Machine-learning estimates, not calculations

- Hf0.5Zr0.5O2 in hafnia's polar orthorhombic form, with Hf and Zr in alternate (001) planes, Cd on the Zr site paired with Ge in place of one Hf atom: ML-estimated HSE06 (remark: shallow levels aren't counted) 0/-1 ionization level above the VBM 1.16 eV
- wurtzite GaN, Na at an interstitial site in the first coordination shell of substitutional Fe on the Ga site: ML-HSE06 (remark: shallow levels aren't counted) E(+1/0) − E_VBM 2.04 eV
- 3C-SiC (F-43m), nearest-neighbour configuration of the P-on-Si substitution and a vacancy left by a missing C atom: estimated HSE06 (remark: shallow levels aren't counted) ε(+2/+1) above the valence band maximum 1.04 eV
- sinoite (Si2N2O), V_O-H_i complex: estimated HSE06 (remark: shallow levels aren't counted) energy of the +3/+1 transition above the valence band top 0.13 eV